Surrogate-model predictions

Calculations on a P63/mmc Ru (10-11)/R-3 BaSnF6 (11-20) stack with ML-estimated r2SCAN+rVV10 (remark: this method failed a lab check: work of separation) yield a work of separation of 0.52 J/m².